Mg2SnSiP4 (I-4), Al-for-Sn substitution; ML-r2SCAN with HSE06 band edges (remark: further charges may be stable); acceptor level (0/-) above Ev 0.20 eV